yttrium sesquisulfide (Y2S3) [Fddd, orthorhombic], point defect Va_Y, defect formation energy minimized over growth conditions
functional: ML-r²SCAN with HSE06 band edges
remark: further charges may be stable
formation energy with Fermi level in mid gap: 2.82 eV

BaP3 [C2/m, monoclinic], point defect Si_P, defect formation energy minimized over growth conditions
functional: ML-r²SCAN+rVV10 with HSE06 band edges
remark: further charges may be stable
formation energy with Fermi level in mid gap: 1.14 eV

MgBe2S3 [Cmc21, orthorhombic], point defect O_S
functional: an ML model of the study of a defect (r²SCAN, against HSE06's band edges)
remark: further charges may be stable
defect's formation energy in mid-gap, under the growth that favours it: 1.24 eV

monoclinic Y2MoO6, point defect Y_Mo, defect formation energy minimized over growth conditions
functional: ML-r²SCAN with HSE06 band edges
remark: further charges may be stable
formation energy with Fermi level in mid gap: 3.41 eV

BaSb2Al2O7 [R32], K on Ba's site, in the growth that favours it most
functional: ML-r²SCAN with HSE06 band edges
remark: further charges may be stable
formation energy with Fermi level in mid gap: 1.42 eV

indium(III) phosphide (InP) [F-43m, cubic], point defect Ce_In, defect formation energy minimized over growth conditions
functional: ML-r²SCAN+rVV10 with HSE06 band edges
remark: further charges may be stable
formation energy with Fermi level in mid gap: 2.23 eV

SrNH [Pnma], O on N's site, in the growth that favours it most
functional: ML-r²SCAN with HSE06 band edges
remark: further charges may be stable
formation energy with Fermi level in mid gap: 0.85 eV

NdSc(BO3)2 [R-3, rhombohedral], point defect F_O, defect formation energy minimized over growth conditions
functional: ML-r²SCAN with HSE06 band edges
remark: further charges may be stable
formation energy with Fermi level in mid gap: 0.43 eV

Rb4ThMo4O16 [C2/c, monoclinic], point defect Y_Th, defect formation energy minimized over growth conditions
functional: ML-r²SCAN with HSE06 band edges
remark: further charges may be stable
formation energy with Fermi level in mid gap: 0.55 eV

Cu2MgSiSe4 [Pmn21], Br on Se's site, in the growth that favours it most
functional: ML-r²SCAN with HSE06 band edges
remark: further charges may be stable
formation energy with Fermi level in mid gap: 1.59 eV

SrCa2O3 [P-3m1, trigonal], point defect Mg_i
functional: an ML model of the study of a defect (r²SCAN, against HSE06's band edges, with one trapped carrier's self-interaction removed)
remark: further charges may be stable
defect's formation energy in mid-gap, under the growth that favours it: 1.07 eV

SrLaGa3O7 [Cmm2, orthorhombic], point defect Cl_i
functional: an ML model of the study of a defect (r²SCAN, against HSE06's band edges)
remark: further charges may be stable
defect's formation energy in mid-gap, under the growth that favours it: 1.92 eV

YAgTe2 [P-421m, tetragonal], point defect Zr_Y, defect formation energy minimized over growth conditions
functional: ML-r²SCAN+rVV10 with HSE06 band edges
remark: further charges may be stable
formation energy with Fermi level in mid gap: 0.94 eV

Cs2K4Be3AsP3 [R32, rhombohedral], point defect Va_Be, defect formation energy minimized over growth conditions
functional: ML-r²SCAN with HSE06 band edges
remark: further charges may be stable
formation energy with Fermi level in mid gap: 1.16 eV

Ba4In2S2Se5 [Cc, monoclinic], point defect Pm_In
functional: an ML model of the study of a defect (r²SCAN+rVV10, against HSE06's band edges)
remark: further charges may be stable
defect's formation energy in mid-gap, under the growth that favours it: 1.03 eV

SbAlN2 [Pna21], interstitial H
functional: an ML model of the study of a defect (r²SCAN, against HSE06's band edges)
remark: further charges may be stable
defect's formation energy in mid-gap, under the growth that favours it: 0.95 eV

BaHf(PO4)2 [C2/m], interstitial H, in the growth that favours it most
functional: ML-r²SCAN with HSE06 band edges
remark: further charges may be stable
formation energy with Fermi level in mid gap: 1.13 eV

Ca3Y2N4 [C2/c, monoclinic], point defect Va_Y, defect formation energy minimized over growth conditions
functional: ML-r²SCAN with HSE06 band edges
remark: further charges may be stable
formation energy with Fermi level in mid gap: 4.14 eV

Hf3Sn7O20 [Cmmm, orthorhombic], point defect Na_i
functional: an ML model of the study of a defect (r²SCAN+rVV10, against HSE06's band edges)
remark: further charges may be stable
defect's formation energy in mid-gap, under the growth that favours it: 0.89 eV

ordered GeTe0.25Se0.75 [Pmn21, orthorhombic], point defect Br_Te
functional: an ML model of the study of a defect (r²SCAN+rVV10, against HSE06's band edges)
remark: further charges may be stable
defect's formation energy in mid-gap, under the growth that favours it: 0.91 eV

CsNaSe [P-6m2, hexagonal], point defect Va_Se, defect formation energy minimized over growth conditions
functional: ML-r²SCAN+rVV10 with HSE06 band edges
remark: further charges may be stable
formation energy with Fermi level in mid gap: -0.27 eV

ZnNiSi2O6 [C2/c, monoclinic], point defect Si_Ni, defect formation energy minimized over growth conditions
functional: ML-r²SCAN with HSE06 band edges
remark: further charges may be stable
formation energy with Fermi level in mid gap: 2.45 eV

lead fluorochloride (PbClF) [P4/nmm, tetragonal], point defect Ga_i
functional: an ML model of the study of a defect (r²SCAN+rVV10, against HSE06's band edges)
remark: further charges may be stable
defect's formation energy in mid-gap, under the growth that favours it: 1.73 eV

SrWO3F2 [Cmcm, orthorhombic], point defect Al_Sr, defect formation energy minimized over growth conditions
functional: ML-r²SCAN with HSE06 band edges
remark: further charges may be stable
formation energy with Fermi level in mid gap: 0.71 eV

Na4CrIr3S8 [R-3m, rhombohedral], point defect Ir_Cr, defect formation energy minimized over growth conditions
functional: ML-r²SCAN with HSE06 band edges
remark: further charges may be stable
formation energy with Fermi level in mid gap: 0.48 eV

Rb3GePSe7 [P-1, triclinic], point defect As_Se, defect formation energy minimized over growth conditions
functional: ML-r²SCAN+rVV10 with HSE06 band edges
remark: further charges may be stable
formation energy with Fermi level in mid gap: 1.08 eV

LN (LiNbO3) [Pca21, orthorhombic], point defect H_i
functional: an ML model of the study of a defect (r²SCAN, against HSE06's band edges)
remark: further charges may be stable
defect's formation energy in mid-gap, under the growth that favours it: -0.26 eV

Ca3SiO5 [P63mc], interstitial H
functional: an ML model of the study of a defect (r²SCAN, against HSE06's band edges)
remark: further charges may be stable
defect's formation energy in mid-gap, under the growth that favours it: 0.83 eV

BaMoSi3O9 [P-6c2, hexagonal], point defect Cu_Mo, defect formation energy minimized over growth conditions
functional: ML-r²SCAN with HSE06 band edges
remark: further charges may be stable
formation energy with Fermi level in mid gap: 2.34 eV

AgBI4 [P3m1], P on I's site, in the growth that favours it most
functional: ML-r²SCAN with HSE06 band edges
remark: further charges may be stable
formation energy with Fermi level in mid gap: 2.42 eV

BaPbV2O7 [P21, monoclinic], point defect H_i
functional: an ML model of the study of a defect (r²SCAN+rVV10, against HSE06's band edges)
remark: further charges may be stable
defect's formation energy in mid-gap, under the growth that favours it: 0.27 eV

LiVMoO6 [P-1, triclinic], point defect Va_O
functional: an ML model of the study of a defect (r²SCAN, against HSE06's band edges)
remark: further charges may be stable
defect's formation energy in mid-gap, under the growth that favours it: 0.06 eV